Surrogate-model predictions

- CaGeN2(110) on top of NdAlO3(10-14): ML-predicted r²SCAN+rVV10 work of separation 1.48 J/m2